Machine-learning estimates for real and hypothetical materials (not first-principles results):

Crystal	Symmetry	Functional	High-frequency relative permittivity
orthorhombic NbSrO2N	Ima2, #46	ML-DFT-HSE06	6.23
monoclinic Ge2Si2Te7	C2/m, #12	ML-DFT-HSE06	10.1